Neural-network predictions for known or invented materials (not first-principles results).

compound  space group  functional  hole effective mass [m_0]
Li3CuS2  R-3c  ML-r2SCAN+rVV10  1.24